# ML estimates for possibly hypothetical materials (not calculations)

According to ML-r²SCAN+rVV10, CuPd(110) on Pb-ended PbTiO3(100) (tetragonal perovskite structure) (remark: this method failed a lab check) has a work of separation W_sep of 1.1 J m-2.
At the ML-r²SCAN level, ZnMo₃(100) [Pm-3m] shows a workfunction of 4.2 eV.
According to ML-HSE, In₄AlS₆ [Cc] has an estimated E_g of 0.3 eV.
According to ML-r²SCAN+rVV10, Ge₂As₂S₅(0001) [P-3m1] (from the bulk band edges) has a VBM depth below vacuum of 5.4 eV.
At the ML-r²SCAN+rVV10 with HSE06 band edges level, a Sr₂NBr (10-14)/RbLaO₂ (10-14) heterostructure, fit 2 shows a hole barrier from the film into the substrate of 1.6 eV.
At the ML-r²SCAN+rVV10 level, In4SeS3 [Pm] shows an estimated E_g of 1.4 eV.
According to ML-r²SCAN, Hf₃Th₈TiCoIr₃ [Cmcm] has a resistivity ρ at 300 K of 103 micro-ohm cm.
According to ML-r²SCAN, an isolated Sn impurity in elemental manganese [P4₁32] has a ΔH_sol (elemental solute reference) of -0.1 eV.
At the ML-r²SCAN+rVV10 level, Sc(NH₃)(NH₂)F₂ [Pc] shows an estimated E_g of 5.1 eV.
At the ML-r²SCAN+rVV10 level, amorphous Sb22Ge21Se57 (remark: a learned potential made the glass) shows an elastic modulus of 20 GPa.
At the ML-r²SCAN level, SrNi₄Si₁₂ [Im-3] shows an E_form of -0.2 eV per atom.
According to ML-r²SCAN+rVV10, 2L-Mn₃Te₄ (remark: this method failed a lab check) has an ideal work of separation of 0.51 J m-2.
According to ML-r²SCAN, neutral Vac_Y in YAuAl [Pnma] (Y-rich growth conditions) has a ΔE_f of 3.2 eV.
According to ML-r²SCAN+rVV10, amorphous Hf₀.₇₄Zr₀.₁₉Y₀.₀₇Ox (remark: a learned potential made the glass) has an elastic modulus of 146 GPa.
According to ML-r²SCAN+rVV10 with HSE06 band edges, an IrF₃ (11-20)/SnO₂ (101) heterostructure has a hole barrier from the film into the substrate of 1.7 eV.
At the ML-r²SCAN+rVV10 level, K10Ti2Ge6Te15 [P213] shows a shear modulus μ of 8 GPa.
At the ML-HSE06 on a learned potential's paths level, Ti migration by the vacancy mechanism in CaTi2SnO6 [Pmm2] (charge: 2, path: the easiest) shows a migration barrier E_m of 2.2 eV.
According to ML-r²SCAN+rVV10, Sr₄Nb₉Cu₁₂P₉ [R3c] has an E_form of -0.6 eV per atom.
According to ML-vdW-DF-cx, Rb₂Sr₈Te₉ [R-3m] has an E_form of -1.6 eV per atom.
According to ML-GGA-PBEsol, ZrTa2Si [Cmcm] has a resistivity ρ at 300 K of 33 micro-ohm cm.
According to ML-r²SCAN, Pb₂NbO₂(AsO₃)₂Hg(10-2) [P2₁] (from the bulk band edges) has a VBM depth below vacuum of 5.4 eV.
At the ML-r²SCAN level, Mn₂Sc₂S₅ [Cm] shows an E_form of -1.7 eV per atom.
At the ML-r²SCAN level, BaNi₇Sn₁₂ [Im-3] shows a shear modulus μ of 39 GPa.
According to ML-r²SCAN+U, Fe11O12 [P-1] (at 300 K) has an isotopically pure κ_ph of 6 W/m-K.
According to ML-r²SCAN+rVV10, TaC₂H₆SeCl₅(110) [Cmc2₁] has a surface energy of 0.1 J m-2.
At the ML-r²SCAN with HSE06 band edges level, Sr_Ag in silver(I) sulfite [P2₁/c] (at the defect's most favorable μ limit) (remark: further charges may be stable) shows a defect formation energy with E_F halfway between the VBM and CBM of 2.3 eV.
According to an ML model of a dielectric-dependent hybrid + SOC, the interface of β-Al₁.₅In₀.₅O₃ with β-AlGaO₃, coherently strained to (010)-oriented β-Al₀.₇₅Ga₁.₂₅O₃ (remark: this method failed a lab check) has a hole barrier from the first layer into the second layer of -0.2 eV.
At the ML-r²SCAN level, KAg₁₅Al₁₆Te₈Se₂₄(11-2) [P1] shows a surface energy of 0.4 J m-2.
At the ML-r²SCAN level, Au3SiBi [Imma] shows an E_form of 0.0 eV per atom.
According to ML-r²SCAN, a dilute Cu solute in Pt [Fm-3m] has a ΔH_sol (elemental solute reference) of -0.4 eV.
At the ML-r²SCAN+rVV10 level, amorphous Si77Zr19H4 at 2.336 g/cm³ (remark: a learned potential made the glass) shows an energy of formation ΔE_f of 0.0 eV per atom.
According to ML-r²SCAN+rVV10, amorphous Zr63Pb37 oxide (remark: a learned potential made the glass) has an energy of formation ΔE_f of -2.9 eV per atom.